A fitted model's guesses for materials that may not exist (not simulated directly):

Calculations on the (100) surface of SrSm2PtO5 (P4/mbm) (from the bulk band edges) with ML-r2SCAN meta-GGA (remark: 4f levels left out) yield a VBM depth below vacuum of 2.68 eV. With ML-r2SCAN with HSE06 band edges, we obtain for Be-site Al in triclinic Ag$_{2}$BeZn$_{3}$Ga$_{2}$S$_{8}$ (P1) (in the growth that favours it most) (remark: further charges may be stable) a formation energy (E$_{F}$ = E$_{g}$/2) of 0.13 eV.